Learned estimates of DFT results for known or invented materials (not calculations)

With ML-r2SCAN, we obtain for neutral V_Pt in tetragonal Pt9Ru4Ni3Sc16 (P4/mmm, tetragonal) (μ_Pt at the Pt-rich limit) a ΔE_f of 1.77 eV.

Calculations on triclinic BaMn2P4O14 (P-1, triclinic) with ML-r2SCAN+U and HSE06 yield an ε_s of 7.6.

With ML-r2SCAN, we obtain for orthorhombic GeNb4As8 (Imm2, orthorhombic) a predicted electronic band gap of 0.00 eV.

Calculations on tetragonal In3AuCu2Zr3Li2 (I-4m2, tetragonal) with ML-HSEsol yield an ε_s of 26.0.

With ML-HSE06, we obtain for orthorhombic La5ON4 (Immm, orthorhombic) a predicted electronic band gap of 0.00 eV.

Calculations on an AlAsP (P fraction 0.25)/AlGaAs (Al fraction 0.875) heterostructure, coherently strained to (110)-oriented Al0.6875Ga0.3125P with ML-HSE06 + SOC (remark: this method failed a lab check) yield a VBO (AlAs0.75P0.25 − Al0.875Ga0.125As) of -0.23 eV.

Calculations on monoclinic Pd7Fe5NbBe4 (C2/m, monoclinic) with ML-r2SCAN yield a predicted electronic band gap of 0.00 eV.

With ML-HSE06, we obtain for CrW2TeO12 (P31c) an electronic part of the relative permittivity (ε_el) of 4.53.

With ML-r2SCAN+rVV10, we obtain for SrCaSn(001)/Cs2S3(110) (remark: this method failed a lab check) a work of separation W_sep of 0.68 J/m².

Calculations on Sn_In in orthorhombic ordered In0.5Al0.5N (Pmc21, orthorhombic) with ML-r2SCAN with HSE06 band edges (remark: further charges may be stable) yield an ε(+1/0) − E_v of 2.48 eV.

With ML-RPBE, we obtain for the orthorhombic ScNi2As (101) surface (Pnma, orthorhombic) a ΔE_H (RPBE) of -0.64 eV.

With ML-r2SCAN, we obtain for tetragonal TaAlPO (P4/nmm, tetragonal) a heat of formation of -1.30 eV per atom.

Calculations on a-Ga0.8Si0.2O1.16N0.29 on top of 4H-SiC with ML-r2SCAN with hybrid band edges (remark: a learned potential made the glass; this method failed a lab check) yield a CBO (Ga0.8Si0.2O1.16N0.29 − 4H-SiC) of -0.58 eV.

With ML-r2SCAN, we obtain for BaPt2In2 (P4/nmm) a compression modulus of 84 GPa.

With ML-r2SCAN+rVV10, we obtain for tetragonal Cu8SbAsP2I4 (P-4, tetragonal) a κ_L (avg., isotopically pure, 300 K, r2SCAN-BTE) of 0.79 W/(m K).

Calculations on monoclinic Pb3Tl2La2O12 (P21, monoclinic) with ML-r2SCAN yield a heat of formation of -1.66 eV per atom.